# Values estimated by a neural network for real and hypothetical materials (not simulated directly)

Formula	Theory	Valence offset (film less substrate) [eV]
orthorhombic BiGaO$_3$ (001)/cubic InSb (110) stack, lattice match 2	ML-r2SCAN+rVV10 with HSE06 band edges	-2.40
R-3 CaPtF6(01-12) on F-43m AlSb(110)	ML-r2SCAN+rVV10 with HSE06 band edges	-3.73
rhombohedral Ge$_4$As$_2$Te$_7$ (0001)/TlAgO$_2$ (010) [Cmcm] stack	ML-r2SCAN+rVV10 with HSE06 band edges	0.85
orthorhombic BaSi$_2$O$_5$ (100)/rhombohedral AlF$_3$ (0001) stack, lattice match 3	ML-r2SCAN+rVV10 with HSE06 band edges	6.06
P63/mmc WSe2(0001) on F-43m ZrCoBi(110)	ML-r2SCAN+rVV10 with HSE06 band edges	-0.40
orthorhombic Ca$_2$Sn (100)/cubic CdS (110) stack	ML-r2SCAN+rVV10 with HSE06 band edges	2.17
monoclinic Lu$_2$WO$_6$ (100)/cubic CaO (100) stack	ML-r2SCAN+rVV10 with HSE06 band edges	-1.38
orthorhombic Bi$_2$O$_2$S (110)/cubic CrN (100) stack	ML-r2SCAN+rVV10 with HSE06 band edges	-0.77
cubic Ge (100)/orthorhombic SiSe$_2$ (010) stack	ML-r2SCAN+rVV10 with HSE06 band edges	2.19
trigonal BiPO$_4$ (10$\bar{1}$0)/rhombohedral Ca$_2$Pt$_3$O$_8$ (0001) stack	ML-r2SCAN+rVV10 with HSE06 band edges	-2.42
P212121 KAs(001) on P-4m2 Ga2AsP(100) [zincblende (110)]	ML-r2SCAN+rVV10 with HSE06 band edges	0.91
cubic MgSe (100)/tetragonal CuBSe$_2$ (103) stack	ML-r2SCAN+rVV10 with HSE06 band edges	-0.88
Fm-3m SrO(100) on P3221 SiO2(10-10)	ML-r2SCAN+rVV10 with HSE06 band edges	1.28
rhombohedral ZnTiO$_3$ (0001)/orthorhombic Sr$_2$GeSe$_4$ (010) stack	ML-r2SCAN+rVV10 with HSE06 band edges	-1.86
rhombohedral BaB$_2$O$_4$ (11$\bar{2}$0)/cubic ZnFe$_2$O$_4$ (110) stack	ML-r2SCAN+rVV10 with HSE06 band edges	-1.22
P63/mmc CuScO2(11-22) on Fd-3m Ge(100)	ML-r2SCAN+rVV10 with HSE06 band edges	-1.69